Note: every value here is a machine-learned estimate of the named method's result; none was calculated or measured. Some random noise has been added.

For the (V_Sb–Pd_i) defect complex in gallium(III) antimonide, the E_b for neutral defects (energy released on pairing) expected from surrogate HSE06 is about 2.4 eV.
At the surrogate HSE06 level, the binding energy E<sub>b</sub> for neutral pair from neutral constituents (energy released on pairing) for Au on Si's site next to Cd on Si's site in zinc-blende SiGe (F-43m, an ordered alloy) is 0.2 eV.
The surrogate r²SCAN+rVV10 value of the work of separation after relaxation for a layer of Au(111) on a substrate of KCl(001) with an amount of S equivalent to 0.62 ML sandwiched between them (remark: this method failed a lab check: a work of adhesion's change between two substrates) is about 0.32 J m⁻².
The surrogate HSE06 number for the binding energy (neutral pair from neutral constituents, isolated defects minus complex) of a pair made of Au in an interstitial position and a substitutional Sb impurity at the O site in rutile TiO2 (No. 136) is 0.4 eV.
If surrogate HSE06 is used for F on Ge's site next to interstitial B in zinc-blende SiGe (F-43m, an ordered alloy), the resulting binding energy (positive means attraction) for neutral defects is 4.2 eV.
Method: surrogate HSE06; property: binding energy of the complex (neutral defects, positive if bound); structure: the B–W complex (B_Si–Wᵢ) in elemental silicon (Si); value: about 1.5 eV.
Checked the surrogate HSE06 complex binding energy (neutral defects, isolated defects minus complex) for a defect pair of a vanadium substitutional on Si and Fe at an interstitial site in zinc-blende SiGe (alloy with ordered site occupancy) and got 1.37 eV.
In the case of the HfTiO4/Si(001) heterointerface hosting the Cu_i defect (remark: an idealized interface; a learned potential made the glass), the segregation energy (best interface site versus semiconductor bulk, negative values favour pile-up) from surrogate r2SCAN is about -0.38 eV.
